Estimates from a network trained on simulations for known or invented materials (not calculations)

Calculations on KP2S7Sm (space group P21/c) with ML-r²SCAN shifted to the HSE06 gap yield a direct absorption edge (α = 1 μm⁻¹) of 3.75 eV.
Calculations on F11LiRaZr2 (space group I4/m) with ML-r²SCAN shifted to the HSE06 gap yield a direct absorption edge (α = 1 μm⁻¹) of 8.54 eV.
With ML-r²SCAN shifted to the HSE06 gap, we obtain for SrCaSi2F12 (space group R-3) a direct absorption edge (α = 1 μm⁻¹) of 9.88 eV.
Calculations on AlCs2Sb2 (space group Pnma) with ML-r²SCAN+rVV10 shifted to the HSE06 gap yield a direct absorption edge (α = 1 μm⁻¹) of 1.82 eV.
With ML-r²SCAN+rVV10 shifted to the HSE06 gap, we obtain for NaKO (space group P31m) a direct absorption edge (α = 1 μm⁻¹) of 3.67 eV.
Calculations on Ag4Ba3P2Sb2Sr (space group P2) with ML-r²SCAN+rVV10 shifted to the HSE06 gap yield a direct absorption edge (α = 1 μm⁻¹) of 1.05 eV.
With ML-r²SCAN+rVV10 shifted to the HSE06 gap, we obtain for AgS2Cl (space group P21/c) a direct absorption edge (α = 1 μm⁻¹) of 2.24 eV.
With ML-r²SCAN shifted to the HSE06 gap, we obtain for yavapaiite-type BaO8P2Sn a direct absorption edge (α = 1 μm⁻¹) of 6.60 eV.
With ML-r²SCAN+rVV10 shifted to the HSE06 gap, we obtain for Si8H12N2O4 (space group P-1) a direct absorption edge (α = 1 μm⁻¹) of 5.49 eV.
With ML-r²SCAN shifted to the HSE06 gap, we obtain for Cs2BaH4 (space group I4/mmm) a direct absorption edge (α = 1 μm⁻¹) of 3.34 eV.
With ML-r²SCAN+rVV10 shifted to the HSE06 gap, we obtain for LaDyO2Cl2 (space group Pmma) a direct absorption edge (α = 1 μm⁻¹) of 6.37 eV.
With ML-r²SCAN+rVV10 shifted to the HSE06 gap, we obtain for C11H15P3O4S (space group P-1) a direct absorption edge (α = 1 μm⁻¹) of 4.85 eV.
Calculations on Al6La4O15 (space group C2/c) with ML-r²SCAN shifted to the HSE06 gap yield a direct absorption edge (α = 1 μm⁻¹) of 6.25 eV.
Calculations on Ba2MoO4 (space group Pbca) with ML-r²SCAN+U shifted to the HSE06 gap yield a direct absorption edge (α = 1 μm⁻¹) of 2.05 eV.
With ML-r²SCAN+rVV10 shifted to the HSE06 gap, we obtain for As2BaMg2 (space group P21) a direct absorption edge (α = 1 μm⁻¹) of 2.10 eV.
With ML-r²SCAN shifted to the HSE06 gap, we obtain for Al2As2Cs2S9 (space group P-1) a direct absorption edge (α = 1 μm⁻¹) of 3.46 eV.